# Output of a DFT surrogate for real and hypothetical materials (not calculations)

With an ML model of a dielectric-dependent hybrid + spin-orbit coupling, we obtain for the β-Ga1.25Al0.75O3/β-Al1.5In0.25Ga0.25O3 interface, pseudomorphic on β-AlGaO3(010) (remark: this method failed a lab check) a hole barrier from the first layer into the second of 0.21 eV.

Calculations on La8PtIn5 in I-4, #82 with ML-DFT (r2SCAN) yield a shear modulus of 15.6 GPa.

Calculations on Ge3Bi4PPd4 in P2 with ML-DFT (r2SCAN) yield a bulk modulus of 86 GPa.

With ML-DFT (r2SCAN), we obtain for CaYCuS3 in Cmcm, #63 (remark: without LO-TO splitting) a highest zone-center phonon frequency of 306 cm⁻¹.

With ML-r²SCAN+U, with HSE06's ε∞, we obtain for Ni2Ga2O5 in Cmcm, #63 a static dielectric constant of 10.9.

With ML-HSE06 + spin-orbit coupling, we obtain for the Zn0.8125Hg0.1875Se/Ga0.8125In0.1875P interface, pseudomorphic on InP(001) (remark: this method failed a lab check) a hole barrier from the first layer into the second of -0.42 eV.

With ML-hybrid DFT (HSE06), we obtain for Hf2SrGe2O7 in P-421m, #113 an electronic permittivity of 3.95.

With ML-DFT (r2SCAN), we obtain for Mg7CuO8 in R-3m, #166 (temperature: 300) a mean lattice thermal conductivity with one isotope of each element at 300 K by the Boltzmann equation in r2SCAN of 15.6 W/(m K).